# Estimates from a network trained on simulations for known or invented materials

ML-r2SCAN+rVV10 predicts that ScHfIrPtSb2 (space group Ima2) (remark: without LO-TO splitting) has a highest phonon wavenumber at q = 0 (without LO–TO splitting) of 242 cm^-1.

ML-r²SCAN predicts that calcium pyroniobate (Ca2Nb2O7) (space group C2/m) (remark: without LO-TO splitting) has a highest phonon wavenumber at q = 0 (without LO–TO splitting) of 894 cm^-1.

ML-r2SCAN+rVV10 predicts that NiSi8As8S7 (space group P1) (remark: without LO-TO splitting) has a highest phonon wavenumber at q = 0 (without LO–TO splitting) of 539 cm^-1.

ML-r2SCAN+U gives InCo3BP2HO12 (space group R3) (remark: without LO-TO splitting) a highest phonon wavenumber at q = 0 (without LO–TO splitting) of 2654 cm^-1.

ML-r²SCAN predicts that In3WO6(PrO3) (space group P63) (remark: without LO-TO splitting) has a highest phonon wavenumber at q = 0 (without LO–TO splitting) of 837 cm^-1.

ML-r2SCANh gives Ho2Sr2GeO7 (space group P-421m) (remark: without LO-TO splitting) a highest phonon wavenumber at q = 0 (without LO–TO splitting) of 828 cm^-1.

ML-r²SCAN predicts that Na4Pt5H2 (space group P4/mnc) (remark: without LO-TO splitting) has a highest phonon wavenumber at q = 0 (without LO–TO splitting) of 1306 cm^-1.

ML-r²SCAN predicts that Ba11CdTe4O24 (space group I41/a) (remark: without LO-TO splitting) has a highest phonon wavenumber at q = 0 (without LO–TO splitting) of 733 cm^-1.

ML-r2SCAN+rVV10 gives Ba4P2Te (space group I-42d) (remark: without LO-TO splitting) a highest phonon wavenumber at q = 0 (without LO–TO splitting) of 203 cm^-1.

ML-r2SCAN+U gives BaW4O8(PO4)2 (space group I-42m) (remark: without LO-TO splitting) a highest phonon wavenumber at q = 0 (without LO–TO splitting) of 1098 cm^-1.

ML-r2SCAN+rVV10 predicts that GeS2 (space group I212121) (remark: without LO-TO splitting) has a highest phonon wavenumber at q = 0 (without LO–TO splitting) of 425 cm^-1.

ML-r2SCAN+U gives C5H11MnNO6 (space group Cc) (remark: without LO-TO splitting) a highest phonon wavenumber at q = 0 (without LO–TO splitting) of 3289 cm^-1.

ML-r²SCAN predicts that AlSn (space group P21/c) (remark: without LO-TO splitting) has a highest phonon wavenumber at q = 0 (without LO–TO splitting) of 297 cm^-1.

ML-r2SCAN+rVV10 gives Rb4Mg5Be6Te12S (space group I212121) (remark: without LO-TO splitting) a highest phonon wavenumber at q = 0 (without LO–TO splitting) of 523 cm^-1.

ML-r²SCAN predicts that Mg5Ge3 (space group Pma2) (remark: without LO-TO splitting) has a highest phonon wavenumber at q = 0 (without LO–TO splitting) of 299 cm^-1.

ML-r²SCAN predicts that Zn2BiInO6 (space group P21/c) (remark: without LO-TO splitting) has a highest phonon wavenumber at q = 0 (without LO–TO splitting) of 643 cm^-1.